Estimates, from a fitted model

For each compound: ML-estimated ε_0; ML-estimated bulk modulus [GPa]; ML-estimated thermal conductivity [W/(m K)]
Sr3N0.736S0.184O0.06Sb is 23.9 47 1.2
LaPr3CrAg3O9 is 20.3 120 1.1
SbCoO4 is 12.6 200 16
BaAs2O6 is 9.5 90 4.9
Ba2CuB1.7Co0.3O6 [Pnma, #62] is 9.8 78 2.5
Sr5VTa3O15 is 29.1 120 1.5
Zn0.95Cd0.05P4O11 is 5.5 50 2.4
Ba2Nb0.75Ta0.25InLa0.036O6.05 is 30.3 150 3.0
RbLa2HO3 is 19.4 60 1.7
KGeBr3 is 11.2 12 0.52
NH4V4O6Cl is 9.0 80 4.2
Sr4Ge3O10 is 10.7 100 2.9
ErVTeO6 is 15.6 90 1.8
ScYFe2O6 is 23.7 180 5.0
LiNbCdO4 is 14.9 110 2.2
Ni0.81Mg1.19GeO4 is 8.8 170 5.7
MgV2NiS7 is 11.7 44 2.1
C4H8SrO7 is 4.82 22 1.4
Ba2CoSn2O7 is 13.0 110 2.5
InCl3 is 6.4 13 1.7
SrTm2NiO5 is 18.8 150 2.6
Ba1.9Sr0.1TbNbCe0.018O6.036 is 41.1 140 2.3
Sr2GeO4 is 11.2 90 2.6
SrBi2O4 is 18.2 26 1.8
GdCoO3 [Pnma, #62] is 18.2 180 5.5
Li2Ho8O13 is 17.1 130 2.5
Cs2Cr2Sn3O10 is 11.4 110 2.6
MgRbS4V is 8.2 19 1.3
DySbO4 is 13.5 160 5.6
RbLuBrCl3 is 6.5 19 1.0
KZn4As3O12 [Pccn, #56] is 8.1 57 2.3
Fe4P2O11 is 14.5 160 7.4